Estimates for ideal, clean interfaces

{"formula": "film of hexagonal NbN(10-10) on L12 ThRh3(111)", "xc": "estimated r2SCAN+rVV10", "work of interfacial separation [J m-2]": 2.89}
{"formula": "film of tetragonal FeF2(110) on cubic InSb(110)", "xc": "estimated r2SCAN+rVV10", "work of interfacial separation [J m-2]": 0.86}
{"formula": "film of trigonal Co2AlSi2(01-11) on cubic CaS(100)", "xc": "estimated r2SCAN+rVV10", "remark": "this method failed a lab check: work of separation", "work of interfacial separation [J m-2]": 0.67}
{"formula": "film of β′-NbRu(101) on trigonal Ho2O2Se(0001)", "xc": "estimated r2SCAN+rVV10", "remark": "this method failed a lab check: work of separation", "work of interfacial separation [J m-2]": 2.16}
{"formula": "film of cubic CoAl(110) on rhombohedral RbYS2(0001)", "xc": "estimated r2SCAN+rVV10", "remark": "this method failed a lab check: work of separation", "work of interfacial separation [J m-2]": 0.31}
{"formula": "Ru(0001)/Si-terminated RuSi(111) stack", "xc": "estimated r2SCAN+rVV10", "remark": "this method has passed no lab check, and failed one on pairs that react", "work of separation (WoS) [J m-2]": 4.63}
{"formula": "Ru(0001)/W2C(101) stack", "xc": "estimated r2SCAN+rVV10", "remark": "this method has passed no lab check, and failed one on pairs that react", "work of separation (WoS) [J m-2]": 4.87}
{"formula": "film of fcc Ag(110) on cubic Sr3SnO(100)", "xc": "estimated r2SCAN+rVV10", "work of interfacial separation [J m-2]": 1.62}
{"formula": "film of hexagonal Ru(10-11) on monoclinic Cu2SiS3(010)", "xc": "estimated r2SCAN+rVV10", "remark": "this method failed a lab check: work of separation", "work of interfacial separation [J m-2]": 2.65}
{"formula": "Rh(001)/CaWO4(112) stack", "xc": "estimated r2SCAN+rVV10", "remark": "this method failed a lab check: a work of adhesion's change between two substrates", "work of separation (WoS) [J m-2]": 1}
{"formula": "film of orthorhombic Zn2SnO4(001) [spinel (100)] on cubic InP(110)", "xc": "estimated r2SCAN+rVV10", "work of interfacial separation [J m-2]": 1.3}
{"formula": "film of orthorhombic W2C(010) on rhombohedral PtTe(0001)", "xc": "estimated r2SCAN+rVV10", "work of interfacial separation [J m-2]": 2.19}